Surrogate-model predictions

Ag (space group Fm-3m), P migration by the vacancy mechanism, fcc, on Ag's site, paired with a vacancy of Ag | ML-estimated r2SCAN | migration barrier: 0.51 eV